Estimated by a model fitted to DFT

compound	method	ideal work of separation (W_sep) [J/m^2]
rhombohedral B6P (0001)/antifluorite Be2C (111) interface	surrogate r²SCAN+rVV10	1.98